Q: What does ML-BEEF-vdW, on RPBE's structures give for N1 Y1(100) surface (Fm-3m, no. 225)?
A: The ΔE_ads of H* (DFT, BEEF-vdW) is 0.01 eV.

Q: What does ML-r²SCAN give for Cd2 Ge1 Te4(101) surface (I-42m, no. 121)?
A: The ΔE_H* (r2SCAN) is 0.77 eV.

Task: estimate the ML model of the study of adsorption in HSE06+D4 (starting from r2SCAN's structures) result for Cd1 Mn2 S4 Si1(010) surface (Pmn21, no. 31).
Answer: HSE06-D4 Ead of H 1.32 eV

Task: estimate the ML-RPBE result for Cr6 Hf1 Mg2 Se9(100) surface (I4mm, no. 107).
Answer: E_ads(N) from RPBE 0.00 eV